Machine-learning estimates, not calculations

Al2O3 [C2/m], F migration by the interstitial mechanism, θ-phase, charge +1 / ML-estimated DFT-r2SCAN / migration barrier: 1.21 eV
BeO [P6₃mc], migration of the F_O–Va_O pair, wurtzite, q=-1 / ML-predicted DFT-r2SCAN / migration barrier: 5.31 eV
BAs [F-43m], migration of the Ca_B–Va_B pair, zinc-blende, q=-4 / surrogate DFT-HSE06 / migration barrier: 3.94 eV
ZrO₂ [P2₁/c], migration of the Ca_Zr–Va_Zr pair, monoclinic, q=-6 / ML-predicted DFT-HSE06 / migration barrier: 2.31 eV
AlAs [F-43m], N migration by the interstitial mechanism, zinc-blende, charge +2 / ML-DFT-r2SCAN / migration barrier: 1.56 eV
AlN [P6₃mc], migration of the C_Al–Va_Al pair, wurtzite, q=-2 / ML-estimated DFT-r2SCAN / migration barrier: 2.99 eV
CdTe [F-43m], interstitial Co diffusion, zinc-blende, q=+3 / surrogate DFT-r2SCAN / migration barrier: 0.76 eV
Ge [Fd-3m], interstitial Fe diffusion, diamond-cubic, q=+3 / ML-predicted DFT-r2SCAN / migration barrier: 0.62 eV
ZnSe [F-43m], migration of the Sr_Zn–Va_Zn pair, zinc-blende, q=-2 / estimated DFT-r2SCAN / migration barrier: 1.8 eV
SiC [P6₃mc], migration of the Ru_Si–Va_Si pair, 4H, q=+2 / estimated DFT-HSE06 / migration barrier: 5.95 eV
HfSiO₄ [I4₁/amd], interstitial Bi diffusion, zircon-type, q=+5 / estimated DFT-r2SCAN / migration barrier: 1.98 eV
C [Fd-3m], Zr migration by the interstitial mechanism, diamond-cubic, charge +1 / surrogate DFT-r2SCAN / migration barrier: 2.45 eV
ZnO [P6₃mc], interstitial Bi diffusion, wurtzite, q=+1 / ML-DFT-r2SCAN / migration barrier: 0.93 eV
InP [F-43m], migration of the Al_In–Va_In pair, zinc-blende, q=-3 / ML-predicted DFT-r2SCAN / migration barrier: 2.26 eV
GaAs [F-43m], migration of the O_As–Va_As pair, zinc-blende, q=0 / surrogate DFT-HSE06 / migration barrier: 2.71 eV
Y₂O₃ [Ia-3], interstitial Co diffusion, bixbyite, q=+2 / ML-predicted DFT-r2SCAN / migration barrier: 1.08 eV
In₂O₃ [Ia-3], interstitial Hf diffusion, bixbyite, q=+2 / ML-estimated DFT-r2SCAN / migration barrier: 1.94 eV
CaF₂ [Fm-3m], interstitial Si diffusion, fluorite-type, q=+4 / ML-DFT-r2SCAN / migration barrier: 2.37 eV
HfO2 [P21/c], P migration by the vacancy mechanism, monoclinic, on O's site, paired with a vacancy of O, charge +1 / ML-estimated DFT-r2SCAN / migration barrier: 2.64 eV
GaSb [F-43m], interstitial Ar diffusion, zinc-blende, q=0 / ML-predicted DFT-r2SCAN / migration barrier: 0.98 eV
MgO [Fm-3m], interstitial I diffusion, rock-salt, q=-1 / ML-predicted DFT-r2SCAN / migration barrier: 1.62 eV
SiGe [F-43m], Ni migration by the interstitial mechanism, ordered zinc-blende, charge 0 / ML-DFT-HSE06 / migration barrier: 0.43 eV
TiC [Fm-3m], migration of the Ga_Ti–Va_Ti pair, rock-salt / ML-predicted DFT-r2SCAN / migration barrier: 5.14 eV
ZnTe [F-43m], interstitial P diffusion, zinc-blende, q=+1 / ML-DFT-r2SCAN / migration barrier: 0.6 eV